Learned estimates of DFT results for materials that may not exist.

MoN/ZnO (10-10) stack / ML-r2SCAN with HSE06 band edges (remark: this method failed a lab check) / electron barrier height 0.16 eV
HfH2 on InAlAs2(001) / ML-r2SCAN with HSE06 band edges (remark: this method failed a lab check) / electron barrier height 0.40 eV
Pd2As on InP(110) / ML-r2SCAN with HSE06 band edges (remark: this method failed a lab check) / electron barrier height 0.42 eV
PdSn on AlGaN2(0001) / ML-r2SCAN with HSE06 band edges (remark: this method failed a lab check) / electron barrier height 1.73 eV
ZrRh3/Si (111) stack / ML-r2SCAN with HSE06 band edges (remark: this method failed a lab check) / electron barrier height 0.58 eV
ScGa3 on ZnO(10-10) / ML-r2SCAN with HSE06 band edges (remark: this method failed a lab check) / electron barrier height -0.40 eV
Yb/GaN (0001) stack / ML-r2SCAN with HSE06 band edges (remark: this method failed a lab check) / electron barrier height 0.78 eV
ZrNi/Si (001) stack, with Cl segregated at the interface / ML-r2SCAN with HSE06 band edges (remark: this method failed a lab check) / electron barrier height 0.37 eV